Estimates, from a fitted model

ML-estimated electrical resistivity [microhm-centimetres]:
PrB2Rh2Pt is 61
VScAgC is 53
W0.9Ni0.1C1.007 is 58
Nb5P3 is 102
PdNi2B2 is 39.1
Ge4V2O is 208
ScAgSi is 72
CeNb2Bi is 108